Estimated by a model fitted to DFT

a SnTe (110)/Sr2PdO3 (001) junction was studied in surrogate r2SCAN+rVV10, where its work of separation equals 0.44 J m⁻². an AlSb (110)/CaCN2 (01-12) junction was studied in surrogate r2SCAN+rVV10, where its work of separation equals 0.43 J m⁻². P6222 TaGe2(0001) on P6/mmm LaGa2(0001) was studied in surrogate r2SCAN+rVV10, where its work of separation equals 2.66 J m⁻². Within surrogate r2SCAN+rVV10, a PrPt2 (110)/HoNiSb (110) junction (remark: this method failed a lab check: work of separation) is found to have a work of separation of 2.54 J m⁻².